# ML estimates for possibly hypothetical materials

With ML-r²SCAN+rVV10, we obtain for bilayer CuSO3 (remark: this method failed a lab check) a work of adhesion (Wad) of 0.290 J/m2.
With ML-r²SCAN+rVV10 with HSE06 band edges, we obtain for a Cd (0001) contact to monolayer PtTe₂ (remark: this method failed a lab check) a ΦBn of 0.54 eV.
With ML-r2SCAN, we obtain for monoclinic BVO₄ (P2/c) a compression modulus of 32.3 GPa.
With ML-r2SCAN, we obtain for cubic Cu₄Si (P2₁3) a predicted band gap of 0.00 eV.
With ML-r2SCAN, we obtain for monoclinic Sc₂MoN₂ (C2/c) a predicted band gap of 0.00 eV.
Calculations on rhombohedral SnY₂Te₄(0001) surface (R3̄m) (from the bulk band edges) with ML-r²SCAN+rVV10 yield a valence band maximum below the vacuum level of 5.56 eV.
With ML-r2SCAN, we obtain for a neutral O vacancy in Cu2IrO5 (P-1) (O-rich) a defect formation enthalpy ΔHf of 1.63 eV.
With ML-r2SCAN, we obtain for tetragonal Pt₅Be₃ (P4/mmm) a compression modulus of 236 GPa.
Calculations on monoclinic Y₃Ru₂Ge₄ (C2/m) with ML-PBEsol with spin–orbit coupling yield a bulk resistivity at room temperature of 70 μΩ-cm.
With ML-r²SCAN+rVV10, we obtain for amorphous Si62Ti29Ga9 oxide (remark: a learned potential made the glass) a density (d) of 2.72 g/cc.
Calculations on orthorhombic Ti₃B₄ (Immm) with ML-r²SCAN, from the Fermi surface yield an average plasma frequency of 4.17 eV.
Calculations on Al3Si7C8N2 (P-4m2) with ML-PBEsol yield a bulk resistivity at room temperature of 13.8 μΩ-cm.
Calculations on amorphous As-S (19 at.% S, balance As) with ML-r²SCAN+D3 (remark: a learned potential made the glass) yield a formation energy per atom of 0.05 eV per atom.
Calculations on Pb3In2S6 (C2/m) with ML-r2SCAN (remark: without LO-TO splitting) yield a highest-frequency Γ mode without LO–TO splitting of 277 cm-1.
With ML-r²SCAN with HSE06 band edges, we obtain for a CuTe contact to AlSb (001) (remark: this method failed a lab check) a ΦBn of 1.02 eV.
With ML-r2SCAN, we obtain for ZrO₂ with an Os₃Cd metal gate (remark: a learned potential made the glass; this method failed a lab check) a WF_eff of 4.08 eV.